Machine-learning estimates for known or invented materials:

compound  symmetry  functional  work function [eV]
Nb2MoTe4(010)  #8  ML-r2SCAN+rVV10  4.65